Surrogate-model predictions.

With ML-r2SCAN with HSE06 band edges, we obtain for a thorium monovacancy (VTh) in cubic CoThSb (F-43m, #216) (growth conditions giving the lowest defect formation energy) (remark: further charges may be stable) an energy of defect formation with the Fermi level at the gap centre of 2.13 eV. With ML-r2SCAN+rVV10 with HSE06 band edges, we obtain for chlorine at the oxygen position (ClO) in alpha-Mo2HfO8 (growth conditions giving the lowest defect formation energy) (remark: further charges may be stable) an energy of defect formation with the Fermi level at the gap centre of 0.18 eV. Calculations on nitrogen at the sulfur position (NS) in orthorhombic Li3BS3 (Pnma, #62) (growth conditions giving the lowest defect formation energy) with ML-r2SCAN with HSE06 band edges (remark: further charges may be stable) yield an energy of defect formation with the Fermi level at the gap centre of 3.07 eV. Calculations on carbon at the sulfur position (CS) in orthorhombic ordered GeSe0.75S0.25 (Pmn2_1, #31) with an ML model of the study of a defect (r2SCAN, against HSE06's band edges) (remark: further charges may be stable) yield a defect formation enthalpy at mid-gap EF under the growth conditions most favourable to the defect of 2.34 eV. With an ML model of the study of a defect (r2SCAN, against HSE06's band edges), we obtain for Rh on Ti's site in Mg2Ti3O8 (P4332) (remark: further charges may be stable) a defect formation enthalpy at mid-gap EF under the growth conditions most favourable to the defect of 0.90 eV. Calculations on oxygen on the chlorine site (OCl) in monoclinic Y2K5Si4O13Cl (P2_1/m, #11) (growth conditions giving the lowest defect formation energy) with ML-r2SCAN with HSE06 band edges (remark: further charges may be stable) yield an energy of defect formation with the Fermi level at the gap centre of 0.96 eV. Calculations on iron at the sulfur position (FeS) in trigonal Cu6Cs4S5 (P31m, #157) with an ML model of the study of a defect (r2SCAN+rVV10, against HSE06's band edges) (remark: further charges may be stable) yield a defect formation enthalpy at mid-gap EF under the growth conditions most favourable to the defect of 3.38 eV. With ML-r2SCAN with HSE06 band edges, we obtain for sulfur on the zinc site (SZn) in monoclinic Ga4MnZnS8 (C2, #5) (growth conditions giving the lowest defect formation energy) (remark: further charges may be stable) an energy of defect formation with the Fermi level at the gap centre of 1.73 eV. Calculations on oxygen on the selenium site (OSe) in orthorhombic Ca5Se4O (Immm, #71) (growth conditions giving the lowest defect formation energy) with ML-r2SCAN+rVV10 with HSE06 band edges (remark: further charges may be stable) yield an energy of defect formation with the Fermi level at the gap centre of 1.14 eV. Calculations on cobalt at the indium position (CoIn) in orthorhombic InLaSrO4 (Pca2_1, #29) (growth conditions giving the lowest defect formation energy) with ML-r2SCAN with HSE06 band edges (remark: further charges may be stable) yield an energy of defect formation with the Fermi level at the gap centre of 0.52 eV. Calculations on tellurium at the arsenic position (TeAs) in rhombohedral ordered GaAs0.5P0.5 (R3m, #160) (growth conditions giving the lowest defect formation energy) with ML-r2SCAN with HSE06 band edges (remark: further charges may be stable) yield an energy of defect formation with the Fermi level at the gap centre of 0.87 eV. With ML-r2SCAN with HSE06 band edges, we obtain for fluorine at the oxygen position (FO) in orthorhombic Sc2CaO4 (Cmcm, #63) (growth conditions giving the lowest defect formation energy) (remark: further charges may be stable) an energy of defect formation with the Fermi level at the gap centre of -1.84 eV. Calculations on interstitial O in Li6Mg2HgO6 (P-1) (in the growth that favours it most) with ML-r2SCAN with HSE06 band edges (remark: further charges may be stable) yield an energy of defect formation with the Fermi level at the gap centre of 2.14 eV. With ML-r2SCAN with HSE06 band edges, we obtain for a germanium monovacancy (VGe) in monoclinic Cu2GeSnTe2S2 (C2, #5) (growth conditions giving the lowest defect formation energy) (remark: further charges may be stable) an energy of defect formation with the Fermi level at the gap centre of 1.09 eV. Calculations on an antimony self-interstitial (Sb_i) in tetragonal ordered Ga0.5Al0.5Sb (I-42d, #122) (growth conditions giving the lowest defect formation energy) with ML-r2SCAN with HSE06 band edges (remark: further charges may be stable) yield an energy of defect formation with the Fermi level at the gap centre of 3.38 eV. Calculations on Ag on Zn's site in BaZnOTe (P63mc) with an ML model of the study of a defect (r2SCAN, against HSE06's band edges) (remark: further charges may be stable) yield a defect formation enthalpy at mid-gap EF under the growth conditions most favourable to the defect of 0.15 eV. Calculations on an oxygen monovacancy (VO) in cubic ZrBaO3 (Pm-3m, #221) (growth conditions giving the lowest defect formation energy) with ML-r2SCAN with HSE06 band edges (remark: further charges may be stable) yield an energy of defect formation with the Fermi level at the gap centre of -1.89 eV. Calculations on gadolinium on the lutetium site (GdLu) in monoclinic Gd3LuO6 (C2, #5) (growth conditions giving the lowest defect formation energy) with ML-r2SCAN with HSE06 band edges (remark: further charges may be stable) yield an energy of defect formation with the Fermi level at the gap centre of -0.26 eV. Calculations on dysprosium at the hafnium position (DyHf) in orthorhombic HfO2 (Pca2_1, #29) (growth conditions giving the lowest defect formation energy) with ML-r2SCAN with HSE06 band edges (remark: further charges may be stable) yield an energy of defect formation with the Fermi level at the gap centre of -0.35 eV. With ML-r2SCAN with HSE06 band edges, we obtain for iron at the germanium position (FeGe) in orthorhombic Ru2Ge3 (Pbcn, #60) (growth conditions giving the lowest defect formation energy) (remark: further charges may be stable) an energy of defect formation with the Fermi level at the gap centre of 1.14 eV. Calculations on an antimony monovacancy (VSb) in orthorhombic AlTlRb2Sb2 (Ibam, #72) (growth conditions giving the lowest defect formation energy) with ML-r2SCAN+rVV10 with HSE06 band edges (remark: further charges may be stable) yield an energy of defect formation with the Fermi level at the gap centre of 1.48 eV. Calculations on S on Ga's site in Sc3GaS6 (Cmc21) (in the growth that favours it most) with ML-r2SCAN with HSE06 band edges (remark: further charges may be stable) yield an energy of defect formation with the Fermi level at the gap centre of 1.41 eV. Calculations on gallium at the germanium position (GaGe) in orthorhombic IrRb3Ge4 (Pmmn, #59) (growth conditions giving the lowest defect formation energy) with ML-r2SCAN with HSE06 band edges (remark: further charges may be stable) yield an energy of defect formation with the Fermi level at the gap centre of 0.47 eV. With ML-r2SCAN with HSE06 band edges, we obtain for scandium at the phosphorus position (ScP) in tetragonal ZnP4 (P4_12_12, #92) (growth conditions giving the lowest defect formation energy) (remark: further charges may be stable) an energy of defect formation with the Fermi level at the gap centre of 2.32 eV.